Calculated results with some random noise added

monoclinic HfO2, one La atom in place of a host Hf atom adjacent to a single N atom replacing O; approximate HSE06 (remark: La_Hf–N_O(+5) may not be converged; the host may rearrange around La_Hf(+2); the host may rearrange around N_O(+6); N_O(+6) may not be converged); binding energy evaluated at the host's own trapped hole's level 0.72 eV
α-Al2O3, complex of the La_Al substitutional defect and Y on the Al sublattice at nearest-neighbour separation; approximate HSE06; binding energy (positive if they attract) (between neutral defects) 0.8 eV